Machine-learning estimates, not calculations

ML-predicted r2SCAN+rVV10 run on orthorhombic CoB (210) covered by B2 NdCd (100) finished: W_sep = 3.7 J m⁻²
ML-predicted r2SCAN+rVV10 run on CsCl-type PrMg (110) covered by bct In (101) finished: W_sep = 1.73 J m⁻²